Sc (0001) contact to single-layer MoSSe (S side down) / ML-r²SCAN+rVV10 / unrelaxed interfacial cleavage energy: 3.0 J/m2
Al (110) contact to single-layer Bi2Se3 / ML-r²SCAN+rVV10 / unrelaxed interfacial cleavage energy: 1.1 J/m2
RuO2 (110) contact to single-layer phosphorene / ML-r²SCAN+rVV10 / unrelaxed interfacial cleavage energy: 2.1 J/m2
monolayer PtS2 on IrTe2 / ML-r²SCAN+rVV10 / unrelaxed interfacial cleavage energy: 0.3 J/m2
HfN (100) contact to single-layer antimonene / ML-r²SCAN+rVV10 / unrelaxed interfacial cleavage energy: 1.8 J/m2
monolayer TiS3 on Cu(110) / ML-r²SCAN+rVV10 / unrelaxed interfacial cleavage energy: 1.5 J/m2
monolayer GeS on ZrC(100) / ML-r²SCAN+rVV10 / unrelaxed interfacial cleavage energy: 1.0 J/m2
monolayer ZrS3 on Tl(0001) / ML-r²SCAN+rVV10 / unrelaxed interfacial cleavage energy: 0.5 J/m2
monolayer SnSe2 on Td-MoTe2 / ML-r²SCAN+rVV10 / unrelaxed interfacial cleavage energy: 0.3 J/m2
TiTe2 contact to single-layer GeS / ML-r²SCAN+rVV10 / unrelaxed interfacial cleavage energy: 0.3 J/m2
Y (0001) contact to single-layer GaS / ML-r²SCAN+rVV10 / unrelaxed interfacial cleavage energy: 5.5 J/m2
Fe (110) contact to single-layer phosphorene / ML-r²SCAN+rVV10 / unrelaxed interfacial cleavage energy: 3.9 J/m2
monolayer Bi2Te3 on Cd(0001) / ML-r²SCAN+rVV10 / unrelaxed interfacial cleavage energy: 0.5 J/m2
monolayer HfS2 on Ir(100) / ML-r²SCAN+rVV10 / unrelaxed interfacial cleavage energy: 2.0 J/m2
Os (10-10) contact to single-layer antimonene / ML-r²SCAN+rVV10 / unrelaxed interfacial cleavage energy: 3.1 J/m2
Nb (110) contact to single-layer α-In2Se3 (octahedral In down) / ML-r²SCAN+rVV10 / unrelaxed interfacial cleavage energy: 5.9 J/m2